# Surrogate-model predictions for known or invented materials (not calculations)

Within ML-r²SCAN, ZnInGaGeN4 (space group I-42m) is found to have a hole polaron binding of 77 meV. Within ML-r2SCAN+rVV10 and r2SCAN, AgCuZnGeTe₄ (space group I4̄) is found to have a hole polaron binding of 3.1 meV.